Estimates, from a fitted model

Columns: ML-estimated highest phonon frequency [cm-1]; ML-estimated formation enthalpy [eV atom⁻¹]; ML-estimated shear modulus [GPa]; ML-estimated volume per atom [Å³]; ML-estimated temperature of fusion [K]
I1.95P0.05O5, 910 -0.30 15.7 15.53 620
Ce2SiIn, 250 -0.68 30.7 27.3 1552
FeCdSe2, 240 -0.53 16.7 24.6 1347
Ca2CoIO6, 720 -1.97 47.2 12.67 1519
V4TiTe8, 280 -0.58 27.0 23.9 1315
Ga2P2O7, 1200 -2.37 27.7 13.10 1048
Y2Si1.95Ge0.05O7, 1000 -3.57 65 12.73 2083
As0.24P0.76, 460 -0.04 23.6 20.0 923
F7FeHgNa2, 570 -2.45 19.8 13.52 820
NbGe12, 270 -0.05 55 19.12 927
AlNaS2, 480 -1.47 15.2 22.0 1269
TePPt [C2/c, No. 15], 400 -0.49 52 20.4 1281
Cu4TeAs2, 240 -0.08 28.8 17.18 1023
La2Yb2Zn3C3S15, 950 -1.20 20.6 21.2 1269
MgYb2TiO6, 730 -3.53 89 11.12 2346
Br22Co2K6Pt3, 250 -1.03 6.8 30.2 683